Estimated by a model fitted to DFT

Fm-3m Co2FeAl(110) on P63/mmc Ta2GaC(0001) by ML-estimated r²SCAN+rVV10 -> work of separation per unit area 5.13 J m-2
P4132 Nb3Al2C(110) on Fm-3m ZrO2(110) by ML-estimated r²SCAN+rVV10 (remark: this method failed a lab check: work of separation) -> work of separation per unit area 2.4 J m-2
trigonal SnS2(0001) covered by hexagonal Tm(0001) by ML-estimated r²SCAN+rVV10 (remark: this method failed a lab check: work of separation) -> work of separation per unit area 3.72 J m-2
cubic SrS(100) covered by monoclinic Ir4Si5(001) by ML-estimated r²SCAN+rVV10 (remark: this method failed a lab check: work of separation) -> work of separation per unit area 0.9 J m-2
hexagonal MoC(11-20) covered by tetragonal Sn(100) by ML-estimated r²SCAN+rVV10 -> work of separation per unit area 2.49 J m-2
cubic Si(110) covered by hexagonal Zr5Si3(10-10) by ML-estimated r²SCAN+rVV10 (remark: this method failed a lab check: work of separation) -> work of separation per unit area 3.71 J m-2
Pm-3n V3Sb(100) on P4/mmm FePt(100) by ML-estimated r²SCAN+rVV10 -> work of separation per unit area 4.51 J m-2
rhombohedral RbHoSe2(0001) covered by trigonal SrMg2N2(0001) by ML-estimated r²SCAN+rVV10 -> work of separation per unit area 0.2 J m-2
cubic Cs2TeBr6(111) covered by β-Mo2N(100) by ML-estimated r²SCAN+rVV10 (remark: this method failed a lab check: work of separation) -> work of separation per unit area 0.88 J m-2
γ′-Cu3Al(100) covered by B2 ErMg(110) by ML-estimated r²SCAN+rVV10 -> work of separation per unit area 2.78 J m-2
cubic La2O3(110) covered by rhombohedral BiFeO3(11-20) by ML-estimated r²SCAN+rVV10 -> work of separation per unit area 1.65 J m-2
Cmcm SrSn(001) on Cmcm ScSi(001) by ML-estimated r²SCAN+rVV10 -> work of separation per unit area 1.02 J m-2